formula, symmetry, method, remark, result
V3Cu4Ag3Ge2Te3O24, P21/c, ML-DFT-r2SCAN, -, bulk modulus 80 GPa
Fm-3m BaS(100) on P42/nmc ZrO2(001), -, ML-r2SCAN+rVV10, this method failed a lab check, work of separation 0.64 J/m²
1L-MoS2/Sr0.8Sc0.2O0.8N0.2 interface, -, ML-r2SCAN with hybrid band edges, a learned potential made the glass; this method failed a lab check, electron barrier 2.14 eV
BiBr3, "C2/m, no. 12", ML-r2SCAN+rVV10, -, electron effective mass 0.71 m_e
largely disordered PtRe on amorphous HfSiO4, -, ML-DFT-r2SCAN, a learned potential made the glass, unrelaxed work of separation 1.31 J/m²
"amorphous Si-W-O-N (cation ratio Si:W = 84:16, N/(N+O) = 0.87)", -, ML-r2SCAN+rVV10, a learned potential made the glass, formation energy -1.20 eV/atom
"amorphous Sn-W-Hf-O-N (cation ratio Sn:W:Hf = 64:30:6, N/(N+O) = 0.26)", -, ML-r2SCAN+rVV10, a learned potential made the glass, Young's modulus 86 GPa
YBO3, Pnma, ML-DFT-r2SCAN, -, electronic permittivity by r2SCAN 3.36